A fitted model's guesses for known or invented materials (not first-principles results).

With ML-RPBE, we obtain for the (102) surface plane of Al2 Co1 Pd1 [#123] an adsorption energy of atomic oxygen at the GGA-RPBE level of -0.62 eV.